This document contains no calculations or measurements, only machine-learned estimates of what each named method would give. Some random noise has been added.

We consider S on a host lattice site at the junction of Mo₃Si and Si (111) (remark: an idealized interface), for which the ML-DFT (r2SCAN) segregation energy (energy change on moving the dopant from inside the semiconductor to its most stable interface site) is -2.89 eV.
With ML-hybrid DFT (HSE06), the pair binding energy (neutral defects, isolated defects minus complex) for the Li–Mo complex (Li_i–Mo_Ca) in fluorite CaF2 is 0.4 eV.
The short answer is that the ML-DFT (r2SCAN) minimum segregation energy (interface minus semiconductor interior, at the most favourable site) for one H atom in an interstitial position at the boundary between Si (110) and a film of Y₂Au (remark: an idealized interface) is about -1.9 eV.
In ML-DFT (r2SCAN), the relaxed film-substrate work of separation associated with Pd (001)/rutile-type RuO₂ (100) with S impurities at 1.1e15 cm⁻² between film and substrate (remark: not checked against measurements) is 0.2 J/m².
Method: ML-hybrid DFT (HSE06); property: pairing energy for neutral pair from neutral constituents (isolated defects minus complex); structure: In on Hf's site next to interstitial Ni in monoclinic HfO2 (P21/c); value: about 5.0 eV.
If ML-DFT (r2SCAN) is used for an interface between AuZn and Si (110) containing a single F interstitial (remark: an idealized interface), the resulting segregation energy is -1.2 eV.
Q: What is the ML-DFT (r2SCAN) relaxed separation work (lower of the values for leaving the impurity on the film or on the substrate) for Al (111) on calcium hexaboride-type LaB₆ (111) with F impurities at 4.5e14 cm⁻² where the two meet (remark: not checked against measurements)? A: 0.58 J/m².
Note on interstitial Hf at the interface that Si (100) forms with La₂O₃ (remark: an idealized interface; a learned potential made the glass): solute segregation energy (energy with the dopant at its preferred interface site less that with it in the semiconductor) with ML-DFT (r2SCAN) is -1.5 eV.
This section concerns the W–As complex (W_Ga–As_Ga) in IGZO (InGaZnO4) (P2/m, ordered alloy), whose binding energy for neutral defects (positive if bound) in ML-hybrid DFT (HSE06) is about 0.7 eV.
